Estimates, from a fitted model

# ML-estimated fundamental gap [eV]; ML-estimated volume per atom [Å³]; ML-estimated tensile modulus [GPa]; ML-estimated nanoindentation hardness [gigapascals]
BaLu2S3.88O0.12: 2.82, 24.3, 90, 3.58
Cs6NaHg3PSe8: 1.99, 35.6, 21, 0.91
GdRuO3: 0.73, 11.78, 180, 11.2
PdSeO: 1.08, 16.62, 59, 3.75
Cu3Bi6S10Cl: 0.77, 23.1, 53, 1.33
Cr2Se0.1O2.9: 2.85, 9.92, 280, 22.3
AsOI: 2.54, 25.3, 30, 1.37
Rb3H2S2: 4.17, 27.0, 21, 0.76